Estimates for ideal, clean interfaces

{"formula": "cubic Fe (110) grown on loellingite FeAs2 (010)", "xc": "estimated r²SCAN+rVV10", "remark": "this method failed a lab check: work of separation", "work per unit area to separate the interface into two free surfaces [J m-2]": 2.71}
{"formula": "tetragonal Cr5B3 (112) grown on scheelite-type CaZnF4 (101)", "xc": "estimated r²SCAN+rVV10", "remark": "this method failed a lab check: work of separation", "work per unit area to separate the interface into two free surfaces [J m-2]": 1.86}
{"formula": "P63/mmc Ru(0001) on P21/m TaSe3(10-1)", "xc": "estimated r²SCAN+rVV10", "work per unit area to separate the interface into two free surfaces [J m-2]": 1.39}
{"formula": "cubic TaC (100) grown on orthorhombic IrSi (010)", "xc": "estimated r²SCAN+rVV10", "work per unit area to separate the interface into two free surfaces [J m-2]": 2.47}
{"formula": "P213 PdGa(110) on C2/m Pt3Si(10-1)", "xc": "estimated r²SCAN+rVV10", "work per unit area to separate the interface into two free surfaces [J m-2]": 3.29}
{"formula": "cubic SrHg (100) grown on cubic Si (110)", "xc": "estimated r²SCAN+rVV10", "remark": "this method failed a lab check: work of separation", "work per unit area to separate the interface into two free surfaces [J m-2]": 2.07}
{"formula": "cubic SrPd2 (100) grown on cubic LaRu2 (110)", "xc": "estimated r²SCAN+rVV10", "work per unit area to separate the interface into two free surfaces [J m-2]": 2.69}
{"formula": "cubic TiIr3 (110) grown on trigonal BaMg2P2 (0001)", "xc": "estimated r²SCAN+rVV10", "remark": "this method failed a lab check: work of separation", "work per unit area to separate the interface into two free surfaces [J m-2]": 3.15}
{"formula": "Ca-terminated CaSnO3 (010)/K (110) interface", "xc": "estimated r²SCAN+rVV10", "remark": "this method failed a lab check: a work of adhesion's change between two substrates", "reversible work per unit area to separate the interface into two free surfaces [J m-2]": 0.5}
{"formula": "CrSi2-type TaGe2 (10-10) grown on orthorhombic RuB2 (110)", "xc": "estimated r²SCAN+rVV10", "work per unit area to separate the interface into two free surfaces [J m-2]": 3.11}
{"formula": "tetragonal TiAl (001) grown on orthorhombic PdSi (111)", "xc": "estimated r²SCAN+rVV10", "work per unit area to separate the interface into two free surfaces [J m-2]": 4.16}
{"formula": "hexagonal NbN (10-11) grown on tetragonal Ba2Nb5O9 (001)", "xc": "estimated r²SCAN+rVV10", "work per unit area to separate the interface into two free surfaces [J m-2]": 2.32}
{"formula": "orthorhombic SrSnO3 (001) grown on cubic Ge (100)", "xc": "estimated r²SCAN+rVV10", "work per unit area to separate the interface into two free surfaces [J m-2]": 1.69}
{"formula": "hexagonal InGaO3 (0001) grown on tetragonal CdSnP2 (101)", "xc": "estimated r²SCAN+rVV10", "work per unit area to separate the interface into two free surfaces [J m-2]": 1.03}
{"formula": "hexagonal BaAg5 (10-10) grown on hexagonal MoSe2 (0001)", "xc": "estimated r²SCAN+rVV10", "remark": "this method failed a lab check: work of separation", "work per unit area to separate the interface into two free surfaces [J m-2]": 0.89}
{"formula": "C2/m Ga4GeO8(001) on P63mc ZnO(0001)B", "xc": "estimated r²SCAN+rVV10", "work per unit area to separate the interface into two free surfaces [J m-2]": 1.71}
{"formula": "MoN (0001)/Re (0001) interface", "xc": "estimated r²SCAN+rVV10", "remark": "this method has passed no lab check, and failed one on pairs that react", "reversible work per unit area to separate the interface into two free surfaces [J m-2]": 4.11}
{"formula": "α-CaF2 (111) grown on cubic ZnSe (111)B", "xc": "estimated r²SCAN+rVV10", "work per unit area to separate the interface into two free surfaces [J m-2]": 0.59}
{"formula": "Pm-3m BaMoO3(100) on P4/nmm NdSF(001)", "xc": "estimated r²SCAN+rVV10", "remark": "this method failed a lab check: work of separation", "work per unit area to separate the interface into two free surfaces [J m-2]": 1.62}
{"formula": "hexagonal La (0001) grown on hexagonal Pt2Si3 (0001)", "xc": "estimated r²SCAN+rVV10", "work per unit area to separate the interface into two free surfaces [J m-2]": 3.4}
{"formula": "fcc Cu (111) grown on cubic V3Sb (111)", "xc": "estimated r²SCAN+rVV10", "work per unit area to separate the interface into two free surfaces [J m-2]": 3.08}
{"formula": "P-4m2 AlInP2(001) [zincblende (100)] on P-3m1 CaZn2As2(10-11)", "xc": "estimated r²SCAN+rVV10", "work per unit area to separate the interface into two free surfaces [J m-2]": 1.08}
{"formula": "tetragonal NbAs (001) grown on cubic SrF2 (110)", "xc": "estimated r²SCAN+rVV10", "remark": "this method failed a lab check: work of separation", "work per unit area to separate the interface into two free surfaces [J m-2]": 0.83}
{"formula": "tetragonal Nb4N5 (100) grown on hexagonal close-packed Os (10-11)", "xc": "estimated r²SCAN+rVV10", "work per unit area to separate the interface into two free surfaces [J m-2]": 3.31}
{"formula": "ε-Ni3N (11-21) grown on cubic Cu3Au (110)", "xc": "estimated r²SCAN+rVV10", "work per unit area to separate the interface into two free surfaces [J m-2]": 3.24}
{"formula": "Pm-3m ZrIr3(100) on R-3 Pd20Te7(01-12)", "xc": "estimated r²SCAN+rVV10", "work per unit area to separate the interface into two free surfaces [J m-2]": 3.75}
{"formula": "Pm-3m TmAu(111) on P-6m2 TaN(11-20)", "xc": "estimated r²SCAN+rVV10", "work per unit area to separate the interface into two free surfaces [J m-2]": 3.17}
{"formula": "cubic YB12 (100) grown on monoclinic BiVO4 (010)", "xc": "estimated r²SCAN+rVV10", "remark": "this method failed a lab check: work of separation", "work per unit area to separate the interface into two free surfaces [J m-2]": 2.27}
{"formula": "CrSi2-type TaGe2 (0001) grown on hexagonal Cr2AlC (0001)", "xc": "estimated r²SCAN+rVV10", "work per unit area to separate the interface into two free surfaces [J m-2]": 5.2}
{"formula": "tetragonal Cu2CdSiTe4 (110) grown on cubic ScNiSb (110)", "xc": "estimated r²SCAN+rVV10", "work per unit area to separate the interface into two free surfaces [J m-2]": 1.46}
{"formula": "RuB2 (210)/NiAl (110) interface", "xc": "estimated r²SCAN+rVV10", "remark": "this method has passed no lab check, and failed one on pairs that react", "reversible work per unit area to separate the interface into two free surfaces [J m-2]": 3.22}
{"formula": "β-gallia-type Al2O3 (100)/Cu3Au (111) interface", "xc": "estimated r²SCAN+rVV10", "remark": "this method failed a lab check: a work of adhesion's change between two substrates", "reversible work per unit area to separate the interface into two free surfaces [J m-2]": 0.61}